Surrogate-model predictions for known or invented materials (not simulated directly).

Calculations on non-crystalline Si0.73In0.27O1.87 with ML-r²SCAN+rVV10 (remark: a learned potential made the glass) yield a formation energy of -2.63 eV per atom. With ML-r²SCAN+rVV10, we obtain for non-crystalline Al0.66Ta0.34O1.84 (remark: a learned potential made the glass) a formation energy of -3.14 eV per atom. With ML-r²SCAN, we obtain for a-Co0.64Nb0.25Al0.11 (remark: a learned potential made the glass) a formation energy of -0.01 eV per atom. With ML-r²SCAN+rVV10, we obtain for non-crystalline La0.81Hf0.12Zr0.07O1.59 (remark: a learned potential made the glass) a formation energy of -3.71 eV per atom. Calculations on non-crystalline Ti0.63Mg0.37O1.63 with ML-r²SCAN+rVV10 (remark: a learned potential made the glass) yield a formation energy of -3.23 eV per atom. Calculations on non-crystalline Te0.71Se0.26P0.03 with ML-r²SCAN+rVV10 (remark: a learned potential made the glass) yield a formation energy of 0.12 eV per atom. With ML-r²SCAN+rVV10, we obtain for non-crystalline Zr0.37Y0.3La0.22Sn0.11O1.74 (remark: a learned potential made the glass) a formation energy of -3.55 eV per atom. Calculations on a-Fe0.63P0.24Ta0.13 with ML-r²SCAN (remark: a learned potential made the glass) yield a formation energy of -0.19 eV per atom. With ML-r²SCAN+rVV10, we obtain for amorphous Ta76W17Ga7 oxide (remark: a learned potential made the glass) a formation energy of -2.81 eV per atom. Calculations on non-crystalline silicon magnesium oxynitride (Mg/(Si+Mg) = 0.13, N/(N+O) = 0.47) with ML-r²SCAN+rVV10 (remark: a learned potential made the glass) yield a formation energy of -1.99 eV per atom. Calculations on non-crystalline Si0.81Ca0.19O1.81 with ML-r²SCAN+rVV10 (remark: a learned potential made the glass) yield a formation energy of -3.05 eV per atom. With ML-r²SCAN+rVV10, we obtain for non-crystalline B0.45Mg0.35Bi0.2O1.33 (remark: a learned potential made the glass) a formation energy of -2.41 eV per atom. Calculations on non-crystalline silicon-carbon-hydrogen (45 at.% Si, 42 at.% C and 13 at.% H, density 2.317 g/cm³) with ML-r²SCAN+rVV10 (remark: a learned potential made the glass) yield a formation energy of 0.20 eV per atom. With ML-r²SCAN, we obtain for a-Co0.61B0.18Ni0.16Ta0.05 (remark: a learned potential made the glass) a formation energy of 0.01 eV per atom. With ML-r²SCAN, we obtain for a-Mo0.38Al0.34W0.28 (remark: a learned potential made the glass) a formation energy of 0.12 eV per atom. Calculations on amorphous Te62Nb26Ba6Ge6 oxide with ML-r²SCAN+rVV10 (remark: a learned potential made the glass) yield a formation energy of -1.76 eV per atom. With ML-r²SCAN+rVV10, we obtain for non-crystalline Ti0.89La0.11O1.94 (remark: a learned potential made the glass) a formation energy of -3.38 eV per atom. Calculations on amorphous B78Ge22 oxide with ML-r²SCAN+rVV10 (remark: a learned potential made the glass) yield a formation energy of -2.33 eV per atom. With ML-r²SCAN+rVV10, we obtain for non-crystalline boron silicon aluminum oxynitride (Si/(B+Si+Al) = 0.28, Al/(B+Si+Al) = 0.18, N/(N+O) = 0.48) (remark: a learned potential made the glass) a formation energy of -1.86 eV per atom. Calculations on amorphous Nb71Cu29 oxide with ML-r²SCAN+rVV10 (remark: a learned potential made the glass) yield a formation energy of -2.55 eV per atom. With ML-r²SCAN, we obtain for a-Fe0.64B0.17Co0.13Mo0.06 (remark: a learned potential made the glass) a formation energy of 0.07 eV per atom. Calculations on a-Fe0.69Si0.16B0.15 with ML-r²SCAN (remark: a learned potential made the glass) yield a formation energy of -0.05 eV per atom. With ML-r²SCAN, we obtain for a-Fe0.8Nb0.13Ni0.07 (remark: a learned potential made the glass) a formation energy of 0.13 eV per atom. With ML-r²SCAN+rVV10, we obtain for amorphous As59In24Zn9Al8 oxide (remark: a learned potential made the glass) a formation energy of -1.79 eV per atom.